Surrogate-model predictions

* ferroelectric orthorhombic hafnium dioxide, Lu-N pair (Lu_Hf–Nᵢ): ML-predicted HSE (remark: shallow levels aren't counted) (2+/+) charge transition level below the CBM 4.71 eV
* monoclinic zirconium oxide (No. 14), I-Mo pair (I_O–Mo_Zr): ML-HSE (remark: shallow levels aren't counted) (2+/+) charge transition level below the CBM 2.3 eV